Properties predicted by machine learning for materials that may not exist (not simulated directly):

Mn16VZn2O20 [P4/mmm] by ML-HSE06 -> estimated bandgap energy 1.9 eV
Ba5V3O12F [P63/m] by ML-HSE06 -> estimated bandgap energy 5.8 eV
BaCu4NiF16 [Fdd2] by ML-HSE06 -> estimated bandgap energy 2.5 eV
CeYO2Te [I4mm] by ML-HSE06 -> estimated bandgap energy 2.4 eV
MgFe2Ge2 [I4/mmm] by ML-HSE06 -> estimated bandgap energy 0.0 eV
La11GeF36 [P1] by ML-HSE06 -> estimated bandgap energy 5.2 eV
ordered Si0.75Ge0.25Rh2 [Pmmm] by ML-HSE06 -> estimated bandgap energy 0.0 eV
InEuF6 [P21] by ML-HSE06 -> estimated bandgap energy 5.0 eV